NiPtCuAu (F-43m) | ML-r²SCAN | ω<sub>p</sub> 5.19 eV
Sc<sub>4</sub>Ti<sub>2</sub>Al<sub>12</sub>Ga<sub>3</sub>Cu<sub>6</sub> (P-43m) | ML-r²SCAN | ω<sub>p</sub> 2.65 eV
ordered Ba<sub>0.8125</sub>Ca<sub>0.1875</sub> (Amm2) | ML-r²SCAN | ω<sub>p</sub> 1.14 eV
InTe<sub>2</sub>Se (P2<sub>1</sub>/m) | ML-r²SCAN+rVV10 | ω<sub>p</sub> 5.84 eV
Ba4NiGa3 (Pmm2) | ML-r²SCAN | ω<sub>p</sub> 2.21 eV
Zr<sub>5</sub>Ru<sub>6</sub>Zn (Immm) | ML-r²SCAN | ω<sub>p</sub> 4.23 eV
MgAu2Ga (P63/mmc) | ML-r²SCAN | ω<sub>p</sub> 6.52 eV
LuGa<sub>3</sub> (R-3m) | ML-r²SCAN | ω<sub>p</sub> 4.31 eV
Y<sub>2</sub>Sc<sub>2</sub>Ta<sub>2</sub>Bi<sub>3</sub>C<sub>3</sub> (P3m1) | ML-r²SCAN | ω<sub>p</sub> 3.74 eV
V<sub>13</sub>GaFeB<sub>9</sub> (Fmmm) | ML-r²SCAN | ω<sub>p</sub> 2.29 eV
TiCo<sub>6</sub>Ge<sub>4</sub> (P-6m2) | ML-r²SCAN | ω<sub>p</sub> 1.75 eV
Ni15Ir8B6 (Fm-3m) | ML-r²SCAN | ω<sub>p</sub> 2.51 eV
Sc<sub>8</sub>Ga (I4/mmm) | ML-r²SCAN | ω<sub>p</sub> 1.96 eV
SrAu2SnGe (P4/nmm) | ML-r²SCAN | ω<sub>p</sub> 5.30 eV
LiAu<sub>6</sub>Zn<sub>2</sub> (P4<sub>2</sub>/mnm) | ML-r²SCAN | ω<sub>p</sub> 6.68 eV
Sc<sub>3</sub>CrFe<sub>9</sub>Te<sub>24</sub>Pt<sub>3</sub> (P1) | ML-r²SCAN+rVV10 | ω<sub>p</sub> 1.10 eV
Ca<sub>2</sub>Co<sub>5</sub>P<sub>4</sub> (C2/m) | ML-r²SCAN | ω<sub>p</sub> 2.48 eV
TiBe<sub>3</sub>Co<sub>6</sub>Ni<sub>2</sub> (P-31m) | ML-r²SCAN+rVV10 | ω<sub>p</sub> 3.53 eV
In7Sn (P-6m2) | ML-r²SCAN | ω<sub>p</sub> 8.33 eV
Ac<sub>3</sub>YCu<sub>16</sub>P<sub>32</sub> (I4/mmm) | ML-r²SCAN | ω<sub>p</sub> 1.87 eV
Sc24Cu15Ir4Au5 (Pc) | ML-r²SCAN | ω<sub>p</sub> 2.40 eV
LiPo<sub>4</sub>Te<sub>3</sub> (P4/nmm) | ML-r²SCAN+rVV10 | ω<sub>p</sub> 7.28 eV
YZrZn<sub>2</sub>Ag<sub>2</sub> (P-3m1) | ML-r²SCAN | ω<sub>p</sub> 4.11 eV
Sr<sub>3</sub>Ca<sub>3</sub>PrMg<sub>9</sub>Ge<sub>6</sub> (Pca2<sub>1</sub>) | ML-r²SCAN | ω<sub>p</sub> 1.95 eV
Mg<sub>2</sub>Pd<sub>4</sub>La<sub>3</sub> (C2/m) | ML-r²SCAN | ω<sub>p</sub> 3.23 eV
Mn<sub>4</sub>BiSb<sub>3</sub> (I4/mmm) | ML-r²SCAN+rVV10 | ω<sub>p</sub> 4.62 eV
Hf<sub>2</sub>Sc<sub>9</sub>Zn<sub>8</sub>Fe<sub>16</sub> (P-42m) | ML-r²SCAN | ω<sub>p</sub> 2.82 eV
Ni<sub>2</sub>MnS<sub>3</sub> (Imm2) | ML-r²SCAN | ω<sub>p</sub> 2.40 eV
Pa3Ta2Fe6BC3 (P-3m1) | ML-r²SCAN | ω<sub>p</sub> 1.76 eV
Ca<sub>2</sub>NiGa<sub>6</sub> (P1) | ML-r²SCAN | ω<sub>p</sub> 4.15 eV
PtAgAu<sub>2</sub> (Cmmm) | ML-r²SCAN | ω<sub>p</sub> 7.04 eV
SnNb3O (P4/nmm) | ML-r²SCAN | unscreened plasma frequency ω<sub>p</sub> from the r²SCAN functional 3.64 eV